Predictions of a model fitted to DFT for materials that may not exist

| formula | functional | remark | gravimetric density [g/cc] |
|---|---|---|---|
| non-crystalline Zr68Ni14Ca13P5 | ML-r2SCAN | a learned potential made the glass | 5.69 |
| glassy Ga22In21Sb20S37 | ML-r2SCAN+rVV10 | a learned potential made the glass | 4.98 |
| glassy (SnO2)0.643(Al2O3)0.19(ZnO)0.167 | ML-r2SCAN+rVV10 | a learned potential made the glass | 5.63 |
| glassy Ge30Te42Se28 | ML-r2SCAN+rVV10 | a learned potential made the glass | 4.94 |